Estimates, from a fitted model

# ML-estimated band gap [eV]; ML-estimated Debye temperature θ_D [K]; ML-estimated highest optical phonon frequency [cm⁻¹]
Cd0.81Zn0.19Te 1.6 168 170
La0.98Ga0.02CrSe3 0.64 267 260
Ca2InSbSe5 1.8 217 240
Na0.3Ag0.7F 3.5 224 320
orthorhombic Ag2ClLiO (Cmcm) 2.3 197 520
GeK4La3S11Sb 2.7 226 420
CuBiP2Se5.8Te0.2 1.2 173 450
rhombohedral Bi0.6Ga1.4Te3 (R-3m) 0.62 175 210
RbCd4Ga4.7Al0.3Se12 2.3 196 330
Cr0.77Er1.23Te0.5Se2.5 0.61 220 250
AlAg3P2 0.9 237 380
FeSb0.05Bi0.95S2Br 1.1 196 370
Ba3P4Pd6Pb3S25 1.9 205 590
Pd0.95Ba0.05Cu2SnSe4 0.9 218 240
Ba6Si5.9Ti0.1O24H12 5.9 361 2400
Al0.84Cr1.16O3 3.5 776 750
Mn0.98Cu1.99Ag0.06Sn0.99Se4 1.2 219 250
Ag3Er2O5Rb 3.0 255 600
Ag2MgSnTe4 1.0 164 250
Ag7.25Cu0.75GeS6 1.2 180 380
Ag2O8SiTl2Zr2 3.1 285 900
Fe0.96Mo0.04SO4 3.1 465 1300
V4Zn4SiO16 2.9 436 1000
Cl4Cs2I2Zr 3.1 133 300
Dy3B0.85Bi0.15WO9 3.7 382 1200
Cs2F6LiY 10.4 259 470
Lu0.48Dy0.52NbO4 4.7 413 840
Ag3In3S16Ti2Zr3 1.2 256 390
Te2SbS0.66Se1.34Cl3 (Cmcm) 1.6 152 380
Gd0.95Cr0.05F3 6.8 350 530
La2Li2O9Sb2 4.4 445 750
CaHfB1.96Y0.04O6 6.5 522 1300